Machine-learning estimates, not calculations

The +2 state of the Cu interstitial in Y2O3 (Ia-3) (bixbyite) was studied in ML-r2SCAN, where its activation energy for migration equals 0.83 eV. Te replacing an O atom beside Hf replacing a Zr atom in monoclinic ZrO2 (P21/c) was studied in ML-estimated HSE06 (remark: shallow levels aren't counted), where its transition level above valence band (-1/-2) equals 5.1 eV. Within ML-predicted HSE06, the 1NN complex of P on the O sublattice with one In atom in place of a host Al atom in α-Al2O3 is found to have a binding energy in the neutral charge state of 0.34 eV. S on Si's site next to interstitial Co in silicon was studied in ML-predicted HSE06, where its binding energy of the pair in charge state 0 equals 0.98 eV. Pd on C's site next to Pt on C's site in C (Fd-3m) was studied in estimated HSE06, where its binding energy (positive if they attract) (Pd_C(+1) + Pt_C(+1) → Pd_C–Pt_C(+2)) equals 2.89 eV. Mobile interstitial Re in charge state +1 in WS2 (P63/mmc) (bulk 2H) was studied in ML-estimated r2SCAN, where its migration barrier equals 1.27 eV. Interstitially diffusing Sb with charge +1 in ZnS (F-43m) (zinc-blende) was studied in estimated r2SCAN, where its migration barrier equals 0.72 eV. The N_O-Y_Zn pair in InGaZnO4 (P2/m) (an ordered alloy) was studied in ML-estimated HSE06, where its binding energy (Fermi level at the conduction band's bottom) equals 0.53 eV. Within surrogate HSE06, Mo on Ti's site next to Re on Ti's site in rutile TiO2 (P42/mnm) is found to have a neutral complex dissociation energy of 0.18 eV. Within ML-predicted HSE06, Mn on the Al sublattice and a single Cr interstitial side by side in wurtzite AlN is found to have an energy gain upon Mn_Al(-1) + Cr_i(+1) → Mn_Al–Cr_i(0) of 1.48 eV. Within ML-predicted HSE06, the F_O-S_O pair in bixbyite Sc2O3 is found to have a binding energy (positive if they attract) (between neutral defects) of 0.31 eV. Within ML-predicted HSE06, Sc occupying one In site with Te at a site normally held by P as its nearest neighbour in zinc-blende InP is found to have a binding energy (positive if they attract) (Sc_In(0) + Te_P(+1) → Sc_In–Te_P(+1)) of 0.08 eV. The I_N-Sc_Ga pair in wurtzite GaN was studied in ML-predicted HSE06, where its binding energy with the Fermi level at the conduction band's bottom equals 0.28 eV. A nearest-neighbor pair of a K atom occupying a Ge site and F on the O site in α-quartz GeO2 (P3121) was studied in ML-estimated HSE06 (remark: shallow levels aren't counted), where its -1/-2 thermodynamic level (from VBM) equals 2.42 eV. Within ML-predicted HSE06, a complex of Be in place of one Ce atom and In at a Ce site in fluorite CeO2 is found to have an energy lowering upon pairing, Be_Ce(0) + In_Ce(-1) → Be_Ce–In_Ce(-1) of 0.67 eV. Arsenic on the oxygen site next to sodium substituting for silicon in low quartz (SiO2) was studied in ML-HSE06 (remark: shallow levels aren't counted), where its ε(-3/-4) above the valence band maximum equals 6.5 eV. Within ML-predicted HSE06, Ni substituting for Hf paired with Ti substituting for Hf in HfO2 (Pca21) is found to have an energy gain upon Ni_Hf(-1) + Ti_Hf(0) → Ni_Hf–Ti_Hf(-1) of 0.23 eV. Nb on the Ga site paired with a Ga vacancy in the -2 charge state in Ga2O3 (β-phase) was studied in ML-r2SCAN, where its migration energy equals 2.49 eV. Within ML-predicted HSE06, I on N's site next to In on B's site in bulk hexagonal BN is found to have a neutral-state association energy of 1.95 eV. Ge on Si's site next to vanadium (V, which isn't a vacancy) on C's site in 4H-SiC (P63mc) was studied in estimated HSE06 (remark: shallow levels aren't counted), where its (0/-1) CTL below the CBM equals 0.45 eV. Within estimated HSE06, the nearest-neighbour configuration of an empty Si lattice site and one P atom in place of a host N atom in beta-Si3N4 (remark: shallow levels aren't counted) is found to have a transition level below conduction band (+3/+2) of 5.13 eV. Within ML-predicted HSE06, zinc on the magnesium site beside a boron atom occupying a magnesium site in MgO (Fm-3m) (remark: shallow levels aren't counted) is found to have a +2/+1 level relative to the VBM of 0.78 eV. Within ML-r2SCAN, vacancy-assisted Mo on Zn sites (with V_Zn) carrying total charge +2 in zinc-blende ZnTe is found to have a migration barrier of 1.79 eV. Within ML-estimated HSE06, substitutional zinc on the germanium sublattice paired with zinc at a germanium site in diamond-cubic Ge is found to have a E_B (neutral) of -0.11 eV.